A (123̄2)-oriented surface of Ce₆Ti₂Fe₁₃Ru₉ (R3̄m) was studied in ML-RPBE, where its E_ads of OH (RPBE) equals -1.6 eV.

A (2 1 0)-oriented surface of La₃AlSi₂ (Pnma) was studied in an ML model of the study of adsorption in HSE06+D4 (starting from r²SCAN's structures), where its ΔE_ads(CO) at the HSE06-D4 level equals -2.0 eV.

Within an ML model of the study of adsorption in HSE06+D4 (starting from r²SCAN's structures), a (0 1 0)-oriented surface of K₃Al₂VMo₃O₁₅ (Cc) is found to have a ΔE_ads(CO) at the HSE06-D4 level of -0.8 eV.

Within ML-r²SCAN, a (0 0 1)-oriented surface of MnNi₁₂Sb₃ (Pmm2) is found to have a r2SCAN E_ad(OH) of -0.2 eV.